# Neural-network predictions for materials that may not exist (not calculations)

## NH4CH2NO2 in No. 29
ML-r²SCAN+SOC results
r2SCAN gap with the coupling: 5.6 eV

## Rb2Ni3Cl8 in No. 12
ML-r²SCAN+SOC results
valence spin splitting coefficient α: 0.000 eV Å

## ZrTiBi2O7 in P21/c, (011) surface
ML-r²SCAN results
estimated gap at face: 2.8 eV

## KLuBeS3 in No. 63
ML-r²SCAN shifted to the HSE06 gap results
Abbe number: 20

## Tl5Cu4Hf10S20 in P-1
ML-r²SCAN+rVV10 results
cohesive energy: 5.4 eV/atom

## In4Ti3S in No. 65
ML-r²SCAN results
elastic constant (C44): 49 GPa

## TaOI2 in No. 5, neutral V_{I} defect, I-rich chemical potentials
ML-r²SCAN+rVV10 results
unrelaxed formation energy: 3.2 eV

## MgNi2F6 in P42/mnm
ML-r²SCAN+U shifted to the HSE06 gap results
refractive index at 589 nm: 1.5

## R-3c InF3(01-12) on R-3c Ga2O3(10-11)
ML-r²SCAN+rVV10 results
interface dipole: 0.8 eV

## Y9Ge3N2 in No. 164
ML-r²SCAN results
elastic constant (C44): 44 GPa

## Sr2Si in Pnma
ML-r²SCAN results
hole mass (along c): 1.6 m_e

## ZrIn4Sn3 in Immm
ML-r²SCAN results
reflectance (633 nm): 73 %

## Ti3In3Co20Ag3 in C2221
ML-r²SCAN results
spin polarisation of current: 61 %

## Pt2AgIn2 in No. 164
ML-r²SCAN results
absorption of a small sphere in water (400 to 700 nm): 21 μm²/μm³

## AgPt2S3 in P-3m1, at 300 K
ML-r²SCAN results
median lifetime (heat carriers): 8 ps

## VNiY3 in No. 63
ML-r²SCAN results
Young's modulus: 74 GPa